Machine-learning estimates, not calculations

ML-predicted r2SCAN+rVV10 run on orthorhombic CaAg (001) deposited on tetragonal Nb5Te4 (100) finished: work of separation = 0.83 J/m²
ML-predicted r2SCAN+rVV10 run on tetragonal CaMoO4 (101) deposited on tetragonal Sr2ZnN2 (110) finished: work of separation = 1.28 J/m²
ML-predicted r2SCAN+rVV10 run on P63/mmc Ru(10-11) on Pnma Co2Si(100) finished: work of separation = 4.96 J/m²
ML-predicted r2SCAN+rVV10 run on P63/mmc Lu(0001) on Immm Nb3B4(001) finished: work of separation = 4.06 J/m²
ML-predicted r2SCAN+rVV10 run on tetragonal BaTe2 (100) deposited on orthorhombic Sn2S3 (001) finished: work of separation = 0.38 J/m²
ML-predicted r2SCAN+rVV10 run on hexagonal Ta5N6 (0001) deposited on hexagonal CdSe (0001)A (remark: this method failed a lab check: work of separation) finished: work of separation = 2.09 J/m²
ML-predicted r2SCAN+rVV10 run on Ce(111) on MgB-ended MgB2(10−14) (aluminium diboride structure) (remark: this method has passed no lab check, and failed one on pairs that react) finished: work of separation = 2.92 J/m²
ML-predicted r2SCAN+rVV10 run on I-42d ZnSnSb2(101) on Pnma TlF3(010) finished: work of separation = 1.45 J/m²
ML-predicted r2SCAN+rVV10 run on hexagonal PtSb (10-11) deposited on cubic TmIn3 (100) finished: work of separation = 2.47 J/m²
ML-predicted r2SCAN+rVV10 run on R-3 MgPSe3(0001) on R-3m Ba3P2O8(0001) finished: work of separation = 0.26 J/m²
ML-predicted r2SCAN+rVV10 run on tetragonal IrO2 (100) deposited on cubic ZrOS (110) (remark: this method failed a lab check: work of separation) finished: work of separation = 1.97 J/m²
ML-predicted r2SCAN+rVV10 run on cubic SrMg (110) deposited on orthorhombic CrB4 (100) finished: work of separation = 2.73 J/m²